ML-r2SCAN+rVV10 predicts that BaB₂S₄ (space group P2₁/c) has an average linear thermal expansion coefficient at 300 K of 11.9 10⁻⁶/K.
ML-r²SCAN predicts that Al6ZnGe10N17 (space group P-1) has an average linear thermal expansion coefficient at 300 K of 4.3 10⁻⁶/K.